# ML estimates for known or invented materials

At the ML-r2SCAN+rVV10 with HSE06 band edges level, the Cu₂HgGeS₄(001)/MgMoN₂(101̄2) heterojunction shows a barrier height for holes going from Cu₂HgGeS₄ to MgMoN₂ of -0.70 eV.
At the ML-r2SCAN+rVV10 with HSE06 band edges level, the Bi₁₂GeO₂₀(100)/SrGeO₃(101̄) heterojunction, coincidence cell 2 shows a barrier height for holes going from Bi₁₂GeO₂₀ to SrGeO₃ of 1.36 eV.
At the ML-r2SCAN+rVV10 with HSE06 band edges level, Fm-3m Rb2S(110) on Pnnm RuAs2(010) shows a barrier height for holes going from Rb₂S to RuAs₂ of -0.97 eV.
At the ML-r2SCAN+rVV10 with HSE06 band edges level, the TiS₂(0001)/BeO(101̄0) heterojunction shows a barrier height for holes going from TiS₂ to BeO of 2.21 eV.
According to ML-r2SCAN+rVV10 with HSE06 band edges, Fm-3m Mg2Ge(110) on R-3m B(10-11) has a barrier height for holes going from Mg₂Ge to B of 0.15 eV.
At the ML-r2SCAN+rVV10 with HSE06 band edges level, Pa-3 MgSe2(110) on Pnma AlO2H(100) shows a barrier height for holes going from MgSe₂ to AlO₂H of 3.08 eV.
At the ML-r2SCAN+rVV10 with HSE06 band edges level, the AgIn₅Se₈(001)/SrGeO₃(101̄) heterojunction, coincidence cell 2 shows a barrier height for holes going from AgIn₅Se₈ to SrGeO₃ of 2.49 eV.
At the ML-r2SCAN+rVV10 with HSE06 band edges level, the RbSmSe₂(0001)/GaP(100) heterojunction (remark: 4f levels left out) shows a barrier height for holes going from RbSmSe₂ to GaP of 1.14 eV.
According to ML-r2SCAN+rVV10 with HSE06 band edges, the ZnTe(100)/SrCO₃(101) heterojunction has a barrier height for holes going from ZnTe to SrCO₃ of 3.17 eV.
According to ML-r2SCAN+rVV10 with HSE06 band edges, P-4m2 CdZnTe2(001) [zincblende (100)] on Pnma SrZrO3(001) has a barrier height for holes going from CdZnTe₂ to SrZrO₃ of 2.76 eV.
According to ML-r2SCAN+rVV10 with HSE06 band edges, the B₆As(0001)/PdSe(100) heterojunction has a barrier height for holes going from B₆As to PdSe of -0.97 eV.
According to ML-r2SCAN+rVV10 with HSE06 band edges, the Ho₂O₂Se(011̄1)/cubic ZnS(100) heterojunction (remark: 4f levels left out) has a barrier height for holes going from Ho₂O₂Se to ZnS of 0.57 eV.
At the ML-r2SCAN+rVV10 with HSE06 band edges level, the AgCuS(100)/RuSb₂(010) heterojunction shows a barrier height for holes going from AgCuS to RuSb₂ of 0.14 eV.
At the ML-r2SCAN+rVV10 with HSE06 band edges level, the AgCu₂PS₄(010)/BeS(110) heterojunction shows a barrier height for holes going from AgCu₂PS₄ to BeS of 0.94 eV.
At the ML-r2SCAN+rVV10 with HSE06 band edges level, R-3m KSmS2(0001) on R-3c TeO3(0001) (remark: 4f levels left out) shows a barrier height for holes going from KSmS₂ to TeO₃ of 2.19 eV.
According to ML-r2SCAN+rVV10 with HSE06 band edges, the ZnCl₂(010)/LaOF(100) heterojunction has a barrier height for holes going from ZnCl₂ to LaOF of -0.59 eV.